The following values are all machine-learning estimates of the named functional's results, rather than calculations or measurements. Some random noise has been added.

We report the ML-predicted r2SCAN relaxed separation work for Sn-ended Zr2SnC(0001) (211 MAX structure) covered first with F at 1.38 monolayer coverage and then with Na(110) (remark: not checked against measurements) as 1.6 J/m2.
[ML-predicted r2SCAN+rVV10] The interfacial work of separation for the NiAl(110)/β-YF3-type YF3(010) stack with 1.1e15 atoms/cm² of Zr between the layers (remark: this method failed a lab check: a work of adhesion's change between two substrates) is about 0.84 J/m².
The entry for LiTaO3(10-10) (lithium niobate structure) coated with Cr(110), with B at an areal density of 9.9 nm^-2 at the boundary (remark: this method failed a lab check: a work of adhesion's change between two substrates) records the ML-predicted r2SCAN+rVV10 work of separation (relaxed separated slabs minus the joined interface, per unit area, with the impurity on its preferred side) as about 1.79 J/m².
The ML-predicted r2SCAN functional places the relaxed work of separation (cost per unit area of detaching the film, with the impurity on the more favourable face) for Cd(0001) in contact with B-ended aluminium diboride-type NbB2(0001) across an interface containing Al impurities at 5.2e14 cm⁻² (remark: not checked against measurements) at 1.07 J/m2.
Density functional theory with ML-predicted r2SCAN puts the film-substrate work of separation (including relaxation, with the impurity remaining on the surface where it is more stable) for a layer of Ru(0001) on a substrate of rhombohedral perovskite-type LaAlO3(10-10) with S at a dose of 1.1e15 cm^-2 sandwiched between them (remark: not checked against measurements) at about 0.27 J/m².
We report the ML-predicted r2SCAN+rVV10 relaxed film-substrate work of separation for a film of Ir(001) on Na2O(111) (antifluorite structure) with N at a dose of 3.8e14 cm^-2 at the interface (remark: this method failed a lab check: a work of adhesion's change between two substrates) as 1.0 J/m².
Modelling the Cu(111)/MgB2(10-11) (aluminium diboride structure) interface with 8.9 S atoms per square nanometre (remark: not checked against measurements) with ML-predicted r2SCAN, one finds that the relaxed work of separation is about 0.92 J/m2.
If you need the work of adhesion (energy per area to part the interface into relaxed surfaces, leaving the impurity where the energy is lower) for a layer of In(101) on a substrate of VB(111) (CrB structure) with Ti at 4.6 atoms per nm² sandwiched between them (remark: this method has passed no lab check, and failed one on pairs that react), ML-predicted r2SCAN+rVV10 gives 2.5 J/m².
Method: ML-predicted r2SCAN; property: relaxed work of separation (impurity left on the energetically preferred surface); structure: the Bi(0001)/corundum-type Al2O3(0001) interface after the addition of Cl impurities at 1.1e15 cm⁻² (remark: not checked against measurements); value: 0.62 J/m².
Note that the ML-predicted r2SCAN+rVV10 relaxed film-substrate work of separation for N-ended ε-TaN-type TaN(11-21) covered first with 1/2 ML of N and then with Ni(001) (remark: this method has passed no lab check, and failed one on pairs that react) is 2.5 J/m2.
In this work, the work of adhesion (energy per area to part the interface into relaxed surfaces, leaving the impurity where the energy is lower) for a film of CuPd(110) on MgF2(101) (rutile structure) with Mn at a dose of 1.1e15 cm^-2 at the interface (remark: this method failed a lab check: a work of adhesion's change between two substrates) at the ML-predicted r2SCAN+rVV10 level is about 1.2 J/m².
Note that the ML-predicted r2SCAN film-substrate work of separation (including relaxation, with the impurity remaining on the surface where it is more stable) for the Pt(111)/β-gallia-type Ga2O3(100) interface with B impurities at 7.6e14 cm⁻² (remark: not checked against measurements) is 0.84 J/m².
For a system consisting of an interface holding 0.59 ML of N between Ru(0001) and BaO-ended BaZrO3(001) (cubic perovskite structure) (remark: this method failed a lab check: a work of adhesion's change between two substrates), the ML-predicted r2SCAN+rVV10 work of separation (relaxed, with the impurity staying on whichever surface gives the lower energy) is about 0.7 J/m2.
Method: ML-predicted r2SCAN+rVV10; property: film-substrate work of separation (including relaxation, with the impurity remaining on the surface where it is more stable); structure: the Ni(111)/rutile-type TiO2(101) interface with 9.3 S atoms per square nanometre (remark: this method failed a lab check: a work of adhesion's change between two substrates); value: 0.4 J/m².
Turning to δ-MoN-type MoN(0001) coated with In(101), with a sheet density of 9.7e14 B atoms per cm² at the boundary (remark: not checked against measurements), the ML-predicted r2SCAN interfacial work of separation (both surfaces relaxed, impurity retained by the one that binds it more strongly) amounts to about 0.6 J/m².
The ML-predicted r2SCAN+rVV10 functional places the interfacial work of separation for a film of Mo(110) on V-ended A15-type V3Si(001) with Cl at a dose of 1.1e15 cm^-2 at the interface (remark: this method has passed no lab check, and failed one on pairs that react) at about 1.6 J/m².
The ML-predicted r2SCAN data give the relaxed interfacial work of separation for a layer of Na(110) on a substrate of TaN-ended TaN(0001) (ε-TaN structure) with 2.1e14 C atoms per square centimetre sandwiched between them (remark: not checked against measurements) as about 1.5 J/m2.
Next is an interface holding 0.67 ML of Mg between Co(0001) and WSi2(001) (molybdenum disilicide structure) (remark: this method has passed no lab check, and failed one on pairs that react), where ML-predicted r2SCAN+rVV10 puts the work of separation (relaxed, with the impurity staying on whichever surface gives the lower energy) at about 2.1 J/m2.
